Estimated by a model fitted to DFT

* InGaZnO4 (P2/m), vacancy left by a missing O atom as a nearest neighbour of Ag occupying one In site, an ordered alloy: ML-predicted HSE06 binding energy (positive if they attract) (between neutral defects) 4.84 eV
* tetragonal SrTiO3 (I4/mcm), Cl atom occupying an O site paired with a V_O vacancy: ML-HSE06 neutral complex dissociation energy 0.02 eV
* zinc-blende CdTe (F-43m), nearest-neighbor pair of a Fe_i interstitial and substitutional As on the Te sublattice: ML-HSE06 binding energy (positive if they attract) (As_Te(-1) + Fe_i(0) → As_Te–Fe_i(-1)) 0.24 eV
* HfZrO4 (Pc), O vacancy next to an extra, interstitial Be atom, an ordered alloy: ML-predicted HSE06 binding energy for all-neutral constituents 1.1 eV
* hexagonal BN, O at a site normally held by N paired with the Al_B substitutional defect at nearest-neighbour distance: ML-predicted HSE06 binding energy of the complex formed via Al_B(0) + O_N(+1) → Al_B–O_N(+1) 1.15 eV
* 3C-SiC, one Be atom in an interstitial position paired with a single Cl atom replacing Si at nearest-neighbour distance: ML-HSE06 energy gain upon Cl_Si(+1) + Be_i(0) → Cl_Si–Be_i(+1) 2.64 eV
* orthorhombic Si2N2O, Ga on Si's site next to interstitial K: ML-HSE06 neutral-state association energy 6.24 eV
* monoclinic ZrO2, first-neighbour pair formed by Hf substituting for Zr and the Cu interstitial: ML-HSE06 fixed-charge binding energy for Hf_Zr(0) + Cu_i(+1) → Hf_Zr–Cu_i(+1) 0.02 eV
* bixbyite In2O3 (Ia-3), first-neighbour pair formed by I on the O sublattice and P on the O sublattice: estimated HSE06 binding energy evaluated at the host's own trapped hole's level -2.08 eV
* rhombohedral LaAlO3 (R-3c), complex of a molybdenum atom occupying a lanthanum site and a sulfur atom occupying an oxygen site: ML-estimated HSE06 complex binding energy for total charge -2 1.07 eV
* α-quartz SiO2, Sb on Si's site next to Se on O's site: surrogate HSE06 binding energy (positive if they attract) (Fermi level at mid-gap) 0.84 eV
* 2H-MoS2 (P63/mmc), As_S-F_S complex: surrogate HSE06 pair binding energy for a Fermi level at mid-gap 0.47 eV
* diamond-cubic Ge (Fd-3m), Te on the Ge sublattice with the Si-on-Ge substitution as its nearest neighbour: ML-predicted HSE06 charge-conserving binding energy for Si_Ge(0) + Te_Ge(+2) → Si_Ge–Te_Ge(+2) -0.08 eV
* wurtzite GaN, interstitial Fe atom immediately neighbouring interstitial Be: estimated HSE06 binding energy (positive if they attract) (Be_i(+2) + Fe_i(0) → Be_i–Fe_i(+2)) 0.41 eV
* diamond cubic Si (Fd-3m), substitutional Au on the Si sublattice paired with a Co interstitial: ML-estimated HSE06 pair binding energy for a Fermi level at the conduction band's bottom 1.36 eV
* zinc-blende ZnSe, interstitial Fe atom paired with one Cl atom in place of a host Se atom at nearest-neighbour distance: surrogate HSE06 charge-conserving binding energy for Cl_Se(+1) + Fe_i(+1) → Cl_Se–Fe_i(+2) -0.33 eV